ML-r2SCAN predicts that YMg11Pt (#12) has an intraband plasma frequency of 4.45 eV.

ML-r2SCAN gives Ca6Pu2Mn3Al9Ge12 (Imm2) an intraband plasma frequency of 1.37 eV.

ML-r²SCAN+rVV10 predicts that BaCaRh2Ge2 (#99) has an intraband plasma frequency of 2.86 eV.

ML-r2SCAN gives Zn2Ni2Rh (#127) an intraband plasma frequency of 4.39 eV.

ML-r2SCAN gives Ba3Ni3Ge (Cmcm) an intraband plasma frequency of 2.15 eV.

ML-r2SCAN predicts that Mn2Fe3Ni3 (#115) has an intraband plasma frequency of 5.26 eV.

ML-r²SCAN+rVV10 predicts that NbPtSe4 (#8) has an intraband plasma frequency of 1.88 eV.

ML-r2SCAN predicts that Ta3Co4Be7B (Fm-3m) has an intraband plasma frequency of 2.39 eV.

ML-r2SCAN predicts that Hf18Ta3In4Ga3 (#10) has an intraband plasma frequency of 2.08 eV.

ML-r2SCAN gives Ba3SrMn3V3Ga3 (#194) an intraband plasma frequency of 1.89 eV.

ML-r2SCAN predicts that Sc9TiMn7N16 (#8) has an intraband plasma frequency of 1.66 eV.

ML-r2SCAN gives HfScInGaPt2Rh2 (#119) an intraband plasma frequency of 4.02 eV.

ML-r2SCAN gives Pr2MgGe2 (#135) an unscreened plasma frequency ωp from the r²SCAN functional of 2.36 eV.

ML-r2SCAN gives Ta3GaC (Cmcm) an intraband plasma frequency of 3.48 eV.

ML-r2SCAN predicts that Ca2YAl4Ge4 (#71) has an intraband plasma frequency of 4.09 eV.

ML-r2SCAN gives La7Te7P2Pt16 (P-4m2) an intraband plasma frequency of 2.46 eV.

ML-r2SCAN gives HfTa12TiV12 (#6) an intraband plasma frequency of 2.96 eV.

ML-r2SCAN predicts that Sc2PtAs2 (#147) has an intraband plasma frequency of 1.31 eV.

ML-r2SCAN predicts that Y2ScMgN (#123) has an intraband plasma frequency of 2.29 eV.

ML-r2SCAN gives Ca8Ga4Si9As3Pt16 (#113) an intraband plasma frequency of 3.36 eV.

ML-r2SCAN gives Sc3SbS2 (#70) an intraband plasma frequency of 3.32 eV.

ML-r²SCAN+rVV10 gives BaY3CuAgSb3 (#8) an intraband plasma frequency of 1.43 eV.

ML-r2SCAN gives Rh3Ga15Ge4 (Im-3m) an intraband plasma frequency of 3.49 eV.

ML-r2SCAN predicts that Y2V12P7 (#147) has an intraband plasma frequency of 1.75 eV.

ML-r2SCAN predicts that Zr5Mg4Pd4 (#87) has an intraband plasma frequency of 2.60 eV.

ML-r2SCAN gives Ca4InC2Sb (#25) an intraband plasma frequency of 2.96 eV.

ML-r2SCAN predicts that Mn2PdZn3 (#123) has an intraband plasma frequency of 4.77 eV.

ML-r2SCAN gives Y5Mo2Ga (#139) an intraband plasma frequency of 2.68 eV.

ML-r²SCAN, from the Fermi surface predicts that MoCo3 (#123) has a mean intraband plasma frequency of 4.31 eV.

ML-r2SCAN gives Cu4Au2Al (#65) an intraband plasma frequency of 6.59 eV.

ML-r²SCAN+U gives Cu3SnF8 (C222) an intraband plasma frequency of 0.65 eV.

ML-r2SCAN predicts that YRh4ZnGa2 (P4/mmm) has an intraband plasma frequency of 3.73 eV.